Compound	Symmetry	System	Functional	Remark	Result
N4 Zr3	Pnma, No. 62	Mg_i defect	an ML model of the study of a defect (r2SCAN, against HSE06's band edges)	further charges may be stable	ΔEf of the defect at midgap under optimal growth conditions for its formation 2.43 eV
film of AgMg(110) on α-silicon nitride-type Si3N4(0001)	-	-	ML-r2SCAN+rVV10	this method failed a lab check	work of separation 1.75 J/m2